Properties predicted by machine learning (not calculations)

According to ML-r2SCAN+rVV10, Na3Ca3Ag3P4 (sodium calcium silver phosphide) [P42/nmc, #137] has a shear elastic modulus of 30.7 GPa.